Learned estimates of DFT results for possibly hypothetical materials (not first-principles results)

[ML-r2SCAN] intermetallic Ti₂Al (Pnma): bulk modulus K = 115 GPa
[ML-r2SCAN] intermetallic Sc₃ZnGa₃ (Cmcm): bulk modulus K = 87 GPa
[ML-r2SCAN] aluminum molybdenum oxide AlMoO₃ (P2₁/m): bulk modulus K = 135 GPa
[ML-r2SCAN+rVV10] barium zirconium bromide BaZrBr₆ (R3̄): bulk modulus K = 17.3 GPa
[ML-r2SCAN] Ba2SnTe2Se2 (P21/m): bulk modulus K = 25.4 GPa
[ML-r2SCAN+rVV10] potassium lanthanum sulfide KLa₅S₈ (I4̄): bulk modulus K = 67 GPa
[ML-r2SCAN] GeTe₃PtSe₃F₁₈ (P6̄m2): bulk modulus K = 16.8 GPa
[ML-r2SCAN] intermetallic RhIr₄Sr₅ (P4/mmm): bulk modulus K = 69 GPa
[ML-r2SCAN] C₂H₈N₄O₃ (Pna2₁): bulk modulus K = 18.6 GPa
[ML-r2SCAN+U] calcium lanthanum plutonium oxide CaLaPuO₆ (P4̄2m): bulk modulus K = 115 GPa
[ML-r2SCAN] intermetallic Zr₂Nb₂AlZn (Pm): bulk modulus K = 127 GPa
[ML-r2SCAN+rVV10] YCeCu (P4/nmm): bulk modulus K = 51.0 GPa
[ML-r2SCAN] Y₃HfPt₄BeBi₃ (P4̄m2): bulk modulus K = 105 GPa
[ML-r2SCAN+rVV10] ZrMo2O7 (P21/c): bulk modulus K = 162 GPa
[ML-r2SCAN] strontium calcium uranium oxide SrCaU₂O₈ (C2/m): bulk modulus K = 131 GPa
[ML-r2SCAN] sodium ruthenium sulfide Na₄RuS₄ (I4/m): bulk modulus K = 31.3 GPa